Estimates from a network trained on simulations (not simulated directly)

With ML-r2SCAN+rVV10, we obtain for the interface between Rh(111) and V-terminated aluminium diboride-structured VB2(0001) (remark: this method failed a lab check) a work of interfacial separation per unit area of 6.17 J/m^2.

With ML-r2SCAN+rVV10, we obtain for the interface between Rh(001) and MnP-structured NiGe(210) (remark: this method failed a lab check) a work of interfacial separation per unit area of 3.78 J/m^2.